Machine-learning estimates, not calculations

Calculations on face-centered cubic Rh(110) with a monoclinic ZrTe3(001) overlayer with ML-predicted r2SCAN+rVV10 yield a work of separation W_sep of 2.28 J m-2.
Calculations on hexagonal Ta2GaC(0001) with a tetragonal Hf3Ge2(111) overlayer with ML-predicted r2SCAN+rVV10 yield a work of separation W_sep of 4.13 J m-2.
Calculations on Chevrel-phase Mo3Te4(01-12) with a hexagonal MoC(11-20) overlayer with ML-predicted r2SCAN+rVV10 yield a work of separation W_sep of 1.66 J m-2.
Calculations on cubic BP(100) with a trigonal IrGe4(10-11) overlayer with ML-predicted r2SCAN+rVV10 (remark: this method failed a lab check: work of separation) yield a work of separation W_sep of 2.72 J m-2.
Calculations on cubic ZnSe(110) with a trigonal PtSe2(0001) overlayer with ML-predicted r2SCAN+rVV10 (remark: this method failed a lab check: work of separation) yield a work of separation W_sep of 0.27 J m-2.
With ML-predicted r2SCAN+rVV10, we obtain for cubic Li2Te(110) with a half-Heusler YPtSb(110) overlayer a work of separation W_sep of 1.03 J m-2.
With ML-predicted r2SCAN+rVV10, we obtain for cubic Cu3TaS4(100) with a TiO2(112) [I4_1/amd] overlayer a work of separation W_sep of 0.54 J m-2.
With ML-predicted r2SCAN+rVV10, we obtain for trigonal SnSe2(0001) with a cubic KZnF3(100) overlayer a work of separation W_sep of 0.25 J m-2.
With ML-predicted r2SCAN+rVV10, we obtain for trigonal GaPO4(10-10) with a γ-Sr2GeSe4(100) overlayer a work of separation W_sep of 0.77 J m-2.
With ML-predicted r2SCAN+rVV10, we obtain for orthorhombic LaGaO3(100) with an orthorhombic YSi(001) overlayer (remark: this method failed a lab check: work of separation) a work of separation W_sep of 1.48 J m-2.
With ML-predicted r2SCAN+rVV10, we obtain for P63/mmc Ti2GaC(0001) on R-3m NiCl2(0001) (remark: this method failed a lab check: work of separation) a work of separation W_sep of 0.62 J m-2.
With ML-predicted r2SCAN+rVV10, we obtain for rhombohedral NaNO3(10-11) with a monoclinic CoGe(100) overlayer (remark: this method failed a lab check: work of separation) a work of separation W_sep of 0.43 J m-2.